Estimates, from a fitted model

Columns: ML-estimated formation enthalpy [eV/at.]; ML-estimated Debye characteristic temperature [K]
Sr₂H₃Br [P3̄m1], -1.11 308
HoZr13, -0.06 260
OsBr2O [Immm], -0.62 179
Ba₄O₃, -2.39 174
TbAgSn, -0.61 268
ordered SmGa₃Te₁.₅Se₄.₅, -1.02 209
Ti₃V₆Pd₁₄Se₄S₁₈, -0.76 275
C₆Br₆, 0.10 168